Within ML-r2SCAN, the Mg_Si–Si_Mg double antisite in MgSi2 (Fm-3m, No. 225) (charge: 0) is found to have an antisite pair formation energy (nearby sites) of 1.12 eV. Within ML-r2SCAN, the Ba_Ga–Ga_Ba double antisite in BaZn2Ga2 (I4/mmm, No. 139) (charge: 0) is found to have an antisite pair formation energy (nearby sites) of 3.89 eV. Within ML-r2SCAN, Ag and Sr on each other's sites in Sr4CuAg3 (Pmm2) (charge: 0) is found to have an antisite pair formation energy (nearby sites) of 2.05 eV. Within ML-r2SCAN, the Al_Pd–Pd_Al double antisite in YPdAl (P-62m, No. 189) (charge: 0) is found to have an antisite pair formation energy (nearby sites) of 0.99 eV.